monoclinic Ba₂BiTaS₆ in #12
functional: ML-r²SCAN+rVV10 shifted to the HSE06 gap
long-wavelength index of refraction: 3.19

monoclinic Rb₂AlNpTe₄ in #10
functional: ML-r²SCAN+rVV10
splitting between the lowest CB and the next like-spin CB: 0.20 eV